Surrogate-model predictions

Formula	Method	Remark	Work of separation [J/m²]
Ir2P(110) (Fm-3m) deposited on HfGeTe4(010) (Cmc2_1)	ML-estimated r2SCAN+rVV10	this method failed a lab check: work of separation	1.08
P63mc MoN(10-10) on Cmc21 BaMgF4(010)	ML-estimated r2SCAN+rVV10	this method failed a lab check: work of separation	0.67
Co2MnSi(110) (Fm-3m) deposited on TbMg(100) (Pm-3m)	ML-estimated r2SCAN+rVV10	-	3.05
Ag(001) on diamond-structured C(111)	ML-estimated r2SCAN+rVV10	this method failed its lab check	0.94
Fm-3m TiN(100) on Fd-3m LiGa(110)	ML-estimated r2SCAN+rVV10	-	1.16
PrCd(100) (Pm-3m) deposited on SrHfO3(010) (Pnma)	ML-estimated r2SCAN+rVV10	this method failed a lab check: work of separation	1.53
Ba3SnO(100) (Pm-3m) deposited on Al(100) (Fm-3m)	ML-estimated r2SCAN+rVV10	-	1.37
AlTi4N3(0001) (P6_3/mmc) deposited on Ba3As2O8(0001) (R-3m)	ML-estimated r2SCAN+rVV10	this method failed a lab check: work of separation	0.66
Ti5Si3(0001) (P6_3/mcm) deposited on TmAu(111) (Pm-3m)	ML-estimated r2SCAN+rVV10	-	2.8
TiIr3(110) (Pm-3m) deposited on CuInS2(110) (I-42d)	ML-estimated r2SCAN+rVV10	this method failed a lab check: work of separation	2.85
Pm-3m Cu3Au(100) on Pm-3m FeRh(110)	ML-estimated r2SCAN+rVV10	-	3.55
NbAs(001) (I4_1md) deposited on Nb5Ge3(110) (I4/mcm)	ML-estimated r2SCAN+rVV10	-	4.48
NiSi2(111) (Fm-3m) deposited on W(111) (Im-3m)	ML-estimated r2SCAN+rVV10	-	4.2
Pnma SrCaSn(001) on Fm-3m CaS(100)	ML-estimated r2SCAN+rVV10	-	0.59
Y2C3(100) (I-43d) deposited on Y2BiO2(001) (I4/mmm)	ML-estimated r2SCAN+rVV10	-	1.83
SrSn(001) (Cmcm) deposited on LaRu2(111) (Fd-3m)	ML-estimated r2SCAN+rVV10	-	1.69
ZrN(100) (Fm-3m) deposited on MoSi2(110) (I4/mmm)	ML-estimated r2SCAN+rVV10	-	2.41
Fe(110) on Ta2C(0001) (anti-CdI2 structure)	ML-estimated r2SCAN+rVV10	this method has passed no lab check, and failed one on pairs that react	5.47
SrHBr(001) (P4/nmm) deposited on AgLaOS(001) (P4/nmm)	ML-estimated r2SCAN+rVV10	-	0.47
SrZrO3(001) (Pnma) deposited on LaSF(101) (P4/nmm)	ML-estimated r2SCAN+rVV10	-	1.17
SnSe(100) (Pnma) deposited on RbTbS2(10-14) (R-3m)	ML-estimated r2SCAN+rVV10	-	0.55
NbRh3(110) (Pm-3m) deposited on BaSiN2(010) (Cmce)	ML-estimated r2SCAN+rVV10	this method failed a lab check: work of separation	1.21
ZrSiS(001) (P4/nmm) deposited on Fe(100) (Im-3m)	ML-estimated r2SCAN+rVV10	-	1.8
Fm-3m TaC(100) on P63/mmc Ti2GaN(10-11)	ML-estimated r2SCAN+rVV10	-	2.16
P4/mmm CuAu(101) on Cmc21 Mg2PN3(100)	ML-estimated r2SCAN+rVV10	this method failed a lab check: work of separation	1.22
Zr3Te(100) (I-4) deposited on K3As(10-11) (P6_3/mmc)	ML-estimated r2SCAN+rVV10	this method failed a lab check: work of separation	1.18
WS2(0001) (P6_3/mmc) deposited on AgCuS(001) (Cmcm)	ML-estimated r2SCAN+rVV10	-	0.38
Fd-3m YIr2(110) on Pm-3m Sc3InN(110)	ML-estimated r2SCAN+rVV10	-	3.54
Mo2B(211) (I4/mcm) deposited on CoPt(101) (P4/mmm)	ML-estimated r2SCAN+rVV10	-	4.55
Mg2Sn(110) (Fm-3m) deposited on La2O3(0001) (P-3m1)	ML-estimated r2SCAN+rVV10	-	0.97
Ni(001) on Ga2O3(0001) (corundum structure)	ML-estimated r2SCAN+rVV10	this method failed a lab check: a work of adhesion's change between two substrates	1.85
Cu3Al(021) (Pmmn) deposited on Cr(110) (Im-3m)	ML-estimated r2SCAN+rVV10	-	3.54